glassy Se82Ga8Sb7Ge3 was studied in ML-DFT-HSE06 (remark: a learned potential made the glass), where its predicted electronic band gap ignoring tail states equals 1.81 eV.